According to ML-HSE06, La2ScSbO7 (Imma) has a high-frequency dielectric constant ε_∞ of 4.0.